Approximate values from a learned model for possibly hypothetical materials

monoclinic Y3Au4Sn2 (space group C2/m) / ML-r²SCAN / lowest principal unscreened plasma frequency: 2.72 eV
monoclinic Ca5Ag2Ge5 (space group C2/m) / ML-r²SCAN+rVV10 / lowest principal unscreened plasma frequency: 2.02 eV
tetragonal CaLaMn2Ir2Pt2 (space group I-4m2) / ML-r²SCAN / lowest principal unscreened plasma frequency: 2.37 eV
tetragonal ScRu4ZnAs2 (space group P4/mmm) / ML-r²SCAN / lowest principal unscreened plasma frequency: 3.78 eV
Sr2IrGa3 (space group P63/mmc) / ML-r²SCAN / lowest principal unscreened plasma frequency: 3.16 eV
orthorhombic Pd6Cl5Si (space group Immm) / ML-r²SCAN / lowest principal unscreened plasma frequency: 1.12 eV
Tb3Ti4Zn5Ga9 (space group P4/mmm) / ML-r²SCAN / lowest principal unscreened plasma frequency: 1.76 eV
tetragonal CaGaSn2 (space group P4/mmm) / ML-r²SCAN / lowest principal unscreened plasma frequency: 6.65 eV
hexagonal La3AgGa3As2 (space group P-62m) / ML-r²SCAN / lowest principal unscreened plasma frequency: 2.31 eV
trigonal Mg6Pd2Rh (space group P-3m1) / ML-r²SCAN / lowest principal unscreened plasma frequency: 5.37 eV
tetragonal ZrMoIn6 (space group P4/mmm) / ML-r²SCAN / lowest principal unscreened plasma frequency: 2.57 eV
La2Pd3Zn4In (space group P-4m2) / ML-r²SCAN / lowest principal unscreened plasma frequency: 3.02 eV
tetragonal YMg4Pd5 (space group P4/mmm) / ML-r²SCAN / lowest principal unscreened plasma frequency: 5.41 eV
tetragonal Na5Ca9Sc6Zn20 (space group P4/mmm) / ML-r²SCAN / lowest principal unscreened plasma frequency: 2.22 eV
tetragonal Zr4NbCrIrRu (space group I-4) / ML-r²SCAN / lowest principal unscreened plasma frequency: 3.18 eV
orthorhombic TbCu2Sn (space group Pnma) / ML-r²SCAN / lowest principal unscreened plasma frequency: 2.53 eV
Sc4SnN3 (space group P63/mmc) / ML-r²SCAN / lowest principal unscreened plasma frequency: 1.44 eV
orthorhombic SrCo2B2C (space group Immm) / ML-r²SCAN / lowest principal unscreened plasma frequency: 1.43 eV
monoclinic Sc4CaAsPd2 (space group P2/m) / ML-r²SCAN+rVV10 / lowest principal unscreened plasma frequency: 2.08 eV
SrNi2Al9 (space group I41/amd) / ML-r²SCAN / lowest principal unscreened plasma frequency: 2.94 eV
tetragonal V3Nb2Rh2 (space group I4/mmm) / ML-r²SCAN / lowest principal unscreened plasma frequency: 2.99 eV
Zr6NiTe2 (space group P-62m) / ML-r²SCAN / lowest principal unscreened plasma frequency: 1.33 eV
Ti6InAl (space group P-6m2) / ML-r²SCAN / lowest principal unscreened plasma frequency: 1.50 eV
tetragonal YNiCuSn (space group I-4m2) / ML-r²SCAN / lowest principal unscreened plasma frequency: 3.54 eV